ML-r²SCAN gives LaCoGa [P2<sub>1</sub>/c, No. 14] a single-crystal elastic constant C12 of 45 GPa.